# Estimates from a network trained on simulations for real and hypothetical materials

Task: estimate the ML-r2SCAN+rVV10 result for Mg2HgZnSe4 [I-42m].
Answer: vibrational free energy at 100 K 22.9 meV atom⁻¹

Task: estimate the ML-DFT (r2SCAN) result for CaCuF5 [C2/c].
Answer: vibrational free energy at 100 K 49.0 meV atom⁻¹

Task: estimate the ML-DFT (r2SCAN) result for NiZn2MnSe4 [I-42m].
Answer: vibrational free energy at 100 K 23.1 meV atom⁻¹

Q: What does ML-r2SCAN+U give for SrZnMnF6 [P312]?
A: The vibrational free energy at 100 K is 39.8 meV atom⁻¹.